Crystal & Theory & Remark & Schottky barrier Φ$_{n}$ [eV] \\
\hline
monolayer arsenene on Bi(01-12) & ML-r²SCAN+rVV10 with HSE06 band edges & this method failed a lab check & 0.70 \\
Ti$_{2}$CCl$_{2}$/ML BiOI & ML-r²SCAN+rVV10 with HSE06 band edges & this method failed a lab check & -0.04 \\
Zn(10$\bar{1}$0)/ML ZrNCl & ML-r²SCAN+rVV10 with HSE06 band edges & this method failed a lab check & 0.21 \\
CuZn(110)/ML ZrSe$_{2}$ & ML-r²SCAN+rVV10 with HSE06 band edges & this method failed a lab check & 0.24 \\
Al(100)/ML HfSe$_{2}$ & ML-r²SCAN+rVV10 with HSE06 band edges & this method failed a lab check & 0.26 \\
Os(0001)/ML SnS$_{2}$ & ML-r²SCAN+rVV10 with HSE06 band edges & this method failed a lab check & 0.76 \\
Zn(10$\bar{1}$0)/ML GaS & ML-r²SCAN+rVV10 with HSE06 band edges & this method failed a lab check & 0.74 \\
AuAl$_{2}$(111)/ML InSe & ML-r²SCAN+rVV10 with HSE06 band edges & this method failed a lab check & 0.19 \\
monolayer BiOCl on Bi(01-12) & ML-r²SCAN+rVV10 with HSE06 band edges & this method failed a lab check & -0.22 \\
CoSi$_{2}$(110)/ML HfSe$_{2}$ & ML-r²SCAN+rVV10 with HSE06 band edges & this method failed a lab check & 0.30 \\
NbN(100)/ML SnO & ML-r²SCAN+rVV10 with HSE06 band edges & this method failed a lab check & 1.36 \\
Cu(100)/ML ZrNCl & ML-r²SCAN+rVV10 with HSE06 band edges & this method failed a lab check & 0.12 \\
monolayer BiOBr on TiS2 & ML-r²SCAN+rVV10 with HSE06 band edges & this method failed a lab check & 1.07 \\
Pd(100)/ML PtTe$_{2}$ & ML-r²SCAN+rVV10 with HSE06 band edges & this method failed a lab check & 1.01 \\
Zn(0001)/ML HfS$_{2}$ & ML-r²SCAN+rVV10 with HSE06 band edges & this method failed a lab check & 0.27 \\
monolayer α-In2Se3 (octahedral In down) on Sn(100) & ML-r²SCAN+rVV10 with HSE06 band edges & this method failed a lab check & -0.46 \\